Estimates, from a fitted model

compound | ML-estimated coefficient of thermal conductivity [W/(m K)]
Dy3Al4Ni3: 18
Zr0.8245Hf0.1455Se2: 4.1
BaGaSe3: 0.76
KDy(WO4)2: 2.9
NaSi3Br13: 0.57
Mn3Ge2O6: 4.0
Sr6Li2Ru3S13: 1.3
YbGeB: 13
Cd0.19Hg0.81Se: 0.8
Sn(BF4)F: 1.3
Zr3Zn4Te10 (Fmmm, #69): 1.0
TiS1.805Te0.095: 2.8
LaNi4P12: 7.9
RbZnTe2: 1.2
SrMgSiO4 (Pnma, #62): 2.3
Yb2Y2Lu2Ge6O21: 3.7
Ni0.2K0.8CoSb: 5.9
TlCl3: 0.77
SrHS3PbBr: 0.68
La0.9Sc0.1SbSe2O: 1.3
YbScO3: 4.3
Sr1.5Ca0.5MnRuO6: 2.0
CdSiN2: 14
BaVO2: 3.6